Properties predicted by machine learning (not first-principles results):

Formula, Theory, Remark, Modulus of elasticity [GPa]
amorphous Ge40N22Ta19Hf19 oxynitride with 41% N, ML-r²SCAN+rVV10, a learned potential made the glass, 118
amorphous 90.1HfO₂-9.9Y₂O₃ (mol%), ML-r²SCAN+rVV10, a learned potential made the glass, 144
a-Sb₇₃Ge₅Se₁₅S₇, ML-r²SCAN+rVV10, a learned potential made the glass, 29
a-As₂₈Te₅₁Se₂₁, ML-r²SCAN+rVV10, a learned potential made the glass, 18
amorphous Sn54Zn32Se14 oxide, ML-r²SCAN+rVV10, a learned potential made the glass, 107
amorphous Si79Ba21 oxynitride with 52% N, ML-r²SCAN+rVV10, a learned potential made the glass, 103
amorphous 62.9SiO₂-22.9TiO₂-8P₂O₅-6.3Al₂O₃ (mol%), ML-r²SCAN+rVV10, a learned potential made the glass, 65
Zr₃₈Fe₂₅P₃₇ amorphous alloy, ML-r2SCAN, a learned potential made the glass; the modulus is about 15% above a fully relaxed glass's, 143
a-Ga₁₉Se₃₅Bi₄₆, ML-r²SCAN+rVV10, a learned potential made the glass, 30
amorphous Ni41Fe39B13Ga7, ML-r2SCAN, a learned potential made the glass; the modulus is about 15% above a fully relaxed glass's, 136
amorphous Ge10As80Te10, ML-r²SCAN+rVV10, a learned potential made the glass, 30
a-Ti₀.₄₆Nb₀.₄₄Si₀.₁O₁.₂₀₄N₀.₆₇₇, ML-r²SCAN+rVV10, a learned potential made the glass, 134
amorphous 24.8La₂O₃-35.3GeO₂-34TiO₂-5.9Ta₂O₅ (mol%), ML-r²SCAN+rVV10, a learned potential made the glass, 86
amorphous 58In₂O₃-42Al₂O₃ (mol%), ML-r²SCAN+rVV10, a learned potential made the glass, 120
amorphous Ir60Fe25Mg9Ti6, ML-r2SCAN, a learned potential made the glass; the modulus is about 15% above a fully relaxed glass's, 153
amorphous 83HfO₂-17SiO₂ (mol%), ML-r²SCAN+rVV10, a learned potential made the glass, 134
amorphous 63.9ZnO-23.1Ga₂O₃-12.9In₂O₃ (mol%), ML-r²SCAN+rVV10, a learned potential made the glass, 99
amorphous Ca81C8H8N3 at 2.350 g/cm³, ML-r²SCAN+rVV10, a learned potential made the glass, 30
amorphous 37.7Ta₂O₅-55.1TiO₂-7.2Bi₂O₃ (mol%), ML-r²SCAN+rVV10, a learned potential made the glass, 95
amorphous 56.8ZnO-18.3In₂O₃-24.9WO₃ (mol%), ML-r²SCAN+rVV10, a learned potential made the glass, 81
amorphous 45.8GeO₂-38SnO₂-11.7Ga₂O₃-4.5HfO₂ (mol%), ML-r²SCAN+rVV10, a learned potential made the glass, 96
a-As₁₀Se₅₇Te₃₃, ML-r²SCAN+rVV10, a learned potential made the glass, 16
a-Sb₂₂Te₂₃Se₅₅, ML-r²SCAN+rVV10, a learned potential made the glass, 19
amorphous Si48Al39Y13 oxynitride with 15% N, ML-r²SCAN+rVV10, a learned potential made the glass, 118
W₃₆Ni₂₈P₂₀B₁₆ amorphous alloy, ML-r2SCAN, a learned potential made the glass; the modulus is about 15% above a fully relaxed glass's, 192
amorphous P90Ta10 oxynitride with 50% N, ML-r²SCAN+rVV10, a learned potential made the glass, 122
amorphous 62SrO-38ZrO₂ (mol%), ML-r²SCAN+rVV10, a learned potential made the glass, 72
amorphous Ge79Sn21 oxide, ML-r²SCAN+rVV10, a learned potential made the glass, 54
amorphous 43HfO₂-44ZrO₂-13TiO₂ (mol%), ML-r²SCAN+rVV10, a learned potential made the glass, 141
amorphous 46.9SiO₂-31.3TeO₂-11.7Al₂O₃-10.1ZrO₂ (mol%), ML-r²SCAN+rVV10, a learned potential made the glass, 63
a-Pb₀.₄₅B₀.₄₁Si₀.₁₄O₀.₅₉N₀.₅₀₃, ML-r²SCAN+rVV10, a learned potential made the glass, 52
amorphous 93SiO₂-7B₂O₃ (mol%), ML-r²SCAN+rVV10, a learned potential made the glass, 58